Compound & Functional & Remark & Electron Schottky barrier [eV] \\
\hline
ScIn3 on InGaP2(001) & ML-r2SCAN with HSE06 band edges & this method failed a lab check & 0.51 \\
film of TiH$_2$ on 6H-SiC(000$\bar{1}$) & ML-r2SCAN with HSE06 band edges & this method failed a lab check & 0.39 \\
LaH2 on c-BN(110) & ML-r2SCAN with HSE06 band edges & this method failed a lab check & 2.18 \\
film of Hf$_4$CuSi$_4$ on β-Ga$_2$O$_3$(001) & ML-r2SCAN with HSE06 band edges & this method failed a lab check & -0.05 \\
film of YRh$_5$ on c-BN(110) & ML-r2SCAN with HSE06 band edges & this method failed a lab check & 2.82 \\
film of Ti$_2$Ga on InP(110) & ML-r2SCAN with HSE06 band edges & this method failed a lab check & 0.26 \\
Ti2Pd3 on Si(111) & ML-r2SCAN with HSE06 band edges & this method failed a lab check & 0.50 \\
film of IrSn on diamond(001) & ML-r2SCAN with HSE06 band edges & this method failed a lab check & 4.64 \\